Estimated by a model fitted to DFT

Formula, Space group, System, Functional, Remark, Result
bixbyite Y2O3, -, tin atom occupying an yttrium site next to zinc replacing an yttrium atom, ML-predicted HSE06, -, binding energy of the pair in charge state +2 0.35 eV
monoclinic ZrO2, -, Cu on Zr's site next to Sr on Zr's site, ML-predicted HSE06, -, charge-conserving binding energy for Cu_Zr(-2) + Sr_Zr(-2) → Cu_Zr–Sr_Zr(-4) -0.13 eV
monoclinic HfO2, -, Ba on Hf's site next to I on O's site, surrogate HSE06, shallow levels aren't counted, "+1/-1 level, VBM-referenced 1.93 eV"
diamond-cubic Ge, -, nearest-neighbor pair of a Li_i interstitial and substitutional Zr on the Ge sublattice, surrogate HSE06, -, binding energy with the Fermi level at the conduction band's bottom 0.13 eV
GaSb, -, "Ar_int carrying total charge 0, zinc-blende", ML-predicted HSE06, -, kinetic barrier to long-range diffusion 1 eV
Ga2O3, -, "+1 state of As on the O site paired with a O vacancy, β-phase", estimated r2SCAN, -, hopping barrier for long-range diffusion 2.73 eV
wurtzite GaN, -, Sn in place of one Ga atom next to Zr substituting for Ga, ML-estimated HSE06, -, binding energy for E_F pinned at the valence band's top -0.45 eV
β-SiC, -, one Cr atom in an interstitial position immediately neighbouring Se on the C sublattice, ML-predicted HSE06, -, association energy for Se_C(+2) + Cr_i(+1) → Se_C–Cr_i(+3) -0.96 eV
zinc-blende InP, -, interstitially diffusing C in the +4 charge state, ML-predicted HSE06, -, activation energy for migration 1.85 eV
rock-salt MgO, -, C on O's site next to Na on Mg's site, ML-HSE06, -, energy released by the reaction C_O(+1) + Na_Mg(-1) → C_O–Na_Mg(0) 0.84 eV
α-Al2O3, -, nearest-neighbour pair of the Sn_Al substitutional defect and the Cu_i defect, ML-HSE06, -, fixed-charge binding energy (q = -2) 0.82 eV
2H-AlN, -, Fe at an Al site paired with a N atom at an interstitial site, surrogate HSE06, -, binding energy in the neutral charge state 1.14 eV
rock-salt TiC, -, Zr_Ti + V_Ti complex, ML-r2SCAN, -, rate-limiting migration barrier 5.18 eV
zircon-type ZrSiO4, -, nearest-neighbor pair of a Ti_Zr substitution and a B atom occupying a Zr site, estimated HSE06, -, reaction energy gain for B_Zr(+2) + Ti_Zr(0) → B_Zr–Ti_Zr(+2) 0.19 eV
silicon, -, "nearest-neighbor pair of an extra, interstitial Si atom and a Li_i interstitial", estimated HSE06, shallow levels aren't counted, 0/-1 thermodynamic level (from VBM) 0.88 eV
2H-WSe2, P63/mmc, B on W's site next to interstitial Ni, estimated HSE06, -, complex binding energy for total charge -1 1.45 eV
α-quartz GeO2, P3121, complex of Se at a site normally held by O and the O vacancy at nearest-neighbour separation, surrogate HSE06, -, binding energy when E_F lies at mid-gap 0.6 eV
Sc2O3, Ia-3, "S migration by the interstitial mechanism, bixbyite, charge +2", surrogate r2SCAN, -, diffusion barrier 1.55 eV
CaF2, Fm-3m, complex of a single C interstitial and a single Si atom replacing Ca at nearest-neighbour separation, ML-HSE06, shallow levels aren't counted, transition level above valence band (-2/-3) 9.02 eV
β-Si3N4, -, La on Si's site next to P on N's site, ML-estimated HSE06, -, binding energy (positive if they attract) (La_Si(0) + P_N(0) → La_Si–P_N(0)) 1 eV
bulk 2H-WS2, -, "Be on interstitial sites, q = +2", ML-estimated r2SCAN, -, kinetic barrier to long-range diffusion 0.63 eV
rutile (TiO2), -, Zn at a Ti site beside N replacing an O atom, ML-HSE06, -, defect-pair binding energy for N_O(+7) + Zn_Ti(-2) → N_O–Zn_Ti(+5) 1.4 eV
bixbyite In2O3, -, interstitial In atom and substitutional Zr on the In site side by side, ML-predicted HSE06, -, binding energy (positive if they attract) (Zr_In(+1) + In_i(+1) + 2 e⁻ → Zr_In–In_i(0)) -0.14 eV
ZnS, F-43m, "0 state of Si on the Zn site paired with a Zn vacancy, zinc-blende", ML-estimated r2SCAN, -, energy barrier for diffusion (excluding formation) 2.14 eV
zinc-blende GaAs, F-43m, Li_Ga-Ga_i pair, ML-estimated HSE06, -, binding energy (positive if they attract) (Li_Ga(-2) + Ga_i(+3) → Li_Ga–Ga_i(+1)) 3.07 eV
CdTe, -, "La(i), q = +3, zinc-blende", ML-HSE06, -, migration barrier 1.07 eV
rhombohedral LaAlO3, R-3c, C on Al's site next to Fe on La's site, surrogate HSE06, -, binding energy of the complex formed via C_Al(-2) + Fe_La(-2) → C_Al–Fe_La(-4) 0.66 eV
"In0.5Ga0.5As, with In and Ga in alternate (001) planes (the real alloy is mostly random)", -, Cu_In substitutional defect adjacent to the Lu-on-In substitution, ML-estimated HSE06, -, stabilization energy of the pair in Cu_In(0) + Lu_In(0) → Cu_In–Lu_In(0) 0.05 eV
zinc-blende GaP, F-43m, Sr_Ga-Zn_Ga complex, ML-predicted HSE06, -, binding energy of the neutral pair 0.59 eV
HfZrO4, Pc, "C_i interstitial beside Cd substituting for Zr, an ordered alloy", ML-estimated HSE06, shallow levels aren't counted, "-1/-2 level, VBM-referenced 3.53 eV"
wurtzite BeO, P63mc, Cd_Be-O_Be pair, ML-predicted HSE06, -, complex binding energy with E_F at mid-gap 0.95 eV
Rh, -, "Hf_Rh bound to a nearest-neighbour Rh vacancy, fcc", surrogate r2SCAN, -, diffusion barrier 1.97 eV